Estimates for ideal, clean interfaces

Compound	Functional	Remark	Work of separation [J/m²]
Dy(0001) (P63/mmc)/Nb5N6(0001) (P63/mcm)	ML-r2SCAN+rVV10	-	3.22
Al(110) (Fm-3m)/PtIn2(110) (Fm-3m)	ML-r2SCAN+rVV10	-	1.87
TiN(100) (Fm-3m)/Ta4AlC3(0001) (P63/mmc)	ML-r2SCAN+rVV10	-	2.75
Pt(001) on Ni2B(101) (CuAl2 type)	ML-r2SCAN+rVV10	this method has passed no lab check, and failed one on pairs that react	4.34
Ra(110) (Im-3m)/Mg3Nb6O11(11-20) (P-3m1)	ML-r2SCAN+rVV10	this method failed a lab check: work of separation	1.54
BaWO4(101) (I41/a)/PdF4(110) (Fdd2)	ML-r2SCAN+rVV10	-	0.73
P63/mmc Er(10-10) on Pm-3m ScAl3(100)	ML-r2SCAN+rVV10	-	2.63
Ca(111) on TiAl-terminated Ti3AlC(001) (antiperovskite type)	ML-r2SCAN+rVV10	this method has passed no lab check, and failed one on pairs that react	1.54
Ru(0001) on NaCl(110) (rock salt type)	ML-r2SCAN+rVV10	this method failed a lab check: a work of adhesion's change between two substrates	0.66
NiSi2(111) (Fm-3m)/CoF2(110) (P42/mnm)	ML-r2SCAN+rVV10	this method failed a lab check: work of separation	1.06
Fm-3m NdTe(100) on P-4m2 CdZnTe2(100) [zincblende (110)]	ML-r2SCAN+rVV10	this method failed a lab check: work of separation	0.67
Re(10-10) (P63/mmc)/W(110) (Im-3m)	ML-r2SCAN+rVV10	-	5.98
AlTi4N3(0001) (P63/mmc)/W(111) (Pm-3n)	ML-r2SCAN+rVV10	-	4.99
Pb(001) on Ta-terminated TaN(0001) (tungsten carbide structure)	ML-r2SCAN+rVV10	this method has passed no lab check, and failed one on pairs that react	2.68
LaGa2(10-11) (P6/mmm)/ScAlN2(110) (Pmc21) [wurtzite (10-10)]	ML-r2SCAN+rVV10	this method failed a lab check: work of separation	1.51
Cr5B3(001) (I4/mcm)/Nb3Te(100) (Pm-3n)	ML-r2SCAN+rVV10	-	4.99